Estimated by a model fitted to DFT

When a substitutional Ag impurity at the Ga site paired with Co in an interstitial position (Ag<sub>Ga</sub>–Co<sub>i</sub>) in monoclinic gallium oxide is calculated with ML-HSE06, the binding energy E<sub>b</sub> (Ag<sub>Ga</sub><sup>•</sup> + Co<sub>i</sub><sup>••</sup> -> (Ag<sub>Ga</sub>-Co<sub>i</sub>)<sup>•••</sup>, > 0 is attractive) is 0.02 eV.
We ran estimated HSE06 on a substitutional W impurity at the Zr site paired with F in an interstitial position (W<sub>Zr</sub>–F<sub>i</sub>) in monoclinic zirconia and found that its binding energy E<sub>b</sub> (W<sub>Zr</sub><sup>•</sup> + F<sub>i</sub>′ -> (W<sub>Zr</sub>-F<sub>i</sub>)<sup>×</sup>, > 0 is attractive) is 0.4 eV.